tetragonal ordered Ba1.5Ca1.5Sc2Nb2 (P-4m2) / ML-r2SCAN meta-GGA / bulk elastic modulus 26 GPa
tetragonal Sr2Y6Ga12GeIr4Rh3 (I4/mmm) / ML-r2SCAN meta-GGA / bulk elastic modulus 93 GPa
hexagonal calcium lanthanum nickel antimonide (CaLaNi2Sb2) (P6_3/mmc) / ML-r2SCAN meta-GGA / bulk elastic modulus 73 GPa
Ca3ScAlSiS8 (P21/m) / ML-r2SCAN meta-GGA / bulk elastic modulus 50 GPa